Estimates for ideal, clean interfaces

crystal	method	remark	work of interfacial separation [J/m²]
rhombohedral HgIn(11-20)/hexagonal Tm(0001) stack	surrogate r2SCAN+rVV10	-	2.56
hexagonal Zr(10-11)/CaFe2O4-type SrIn2O4(100) stack	surrogate r2SCAN+rVV10	this method failed a lab check: work of separation	4.55
rhombohedral Bi3Se4(0001)/cubic SrO(100) stack	surrogate r2SCAN+rVV10	this method failed a lab check: work of separation	0.32
rhombohedral Sb2Te3(0001)/cubic Rb2TeCl6(100) stack	surrogate r2SCAN+rVV10	-	0.15
B1 NaI(110)/tetragonal ZnF2(100) stack	surrogate r2SCAN+rVV10	-	0.64
tetragonal CdZnTe2(001) [zincblende (100)]/cubic BaS(100) stack	surrogate r2SCAN+rVV10	-	0.68
P21/m NbSe3(001) on C2/m CoGe(100)	surrogate r2SCAN+rVV10	-	1.1
tetragonal CuAl2(211)/tetragonal NbPd3(112) stack	surrogate r2SCAN+rVV10	-	3.56
cubic CdTe(110)/hexagonal MoSe2(0001) stack	surrogate r2SCAN+rVV10	-	0.22
fcc Co(111)/monoclinic HfZrO4(001) [ferroelectric hafnia (100)] stack	surrogate r2SCAN+rVV10	this method failed a lab check: work of separation	1.52
hexagonal NiSb(10-11)/oP10-CrB4(100) stack	surrogate r2SCAN+rVV10	-	3.89
hexagonal Nb2GaC(10-10)/cubic MgAu(110) stack	surrogate r2SCAN+rVV10	-	1.88
trigonal TiTe2(0001)/C40 NbGe2(10-10) stack	surrogate r2SCAN+rVV10	-	1.17
cubic HfPdSn(110)/β-Ba2TiO4(10-1) stack	surrogate r2SCAN+rVV10	-	1.88
P6/mmm TaB2(10-11) on I41md NbAs(103)	surrogate r2SCAN+rVV10	-	2
cubic NbN(100)/rhombohedral RbHoS2(10-11) stack	surrogate r2SCAN+rVV10	this method failed a lab check: work of separation	0.66
cubic ZrMo2(100)/rhombohedral LaAlO3(01-12) stack	surrogate r2SCAN+rVV10	this method failed a lab check: work of separation	2.71
hexagonal Mg(0001)/tetragonal ZrAl3(101) stack	surrogate r2SCAN+rVV10	-	1.79
orthorhombic RuB2(110)/tetragonal TaMoN(001) stack	surrogate r2SCAN+rVV10	-	2.07
hexagonal NiAs(10-10)/rhombohedral LaSb5O12(10-14) stack	surrogate r2SCAN+rVV10	this method failed a lab check: work of separation	1.02
face-centered cubic Ag(110)/monoclinic NiPS3(001) stack	surrogate r2SCAN+rVV10	this method failed a lab check: work of separation	0.82
cubic FeNi3(100)/cubic ZnAl2O4(100) stack	surrogate r2SCAN+rVV10	this method failed a lab check: work of separation	2.39
cubic LaS(100)/tetragonal Sn(100) stack	surrogate r2SCAN+rVV10	-	1.52
I4/mmm HfH2(101) on P-3m1 Ag2F(10-10)	surrogate r2SCAN+rVV10	-	2.5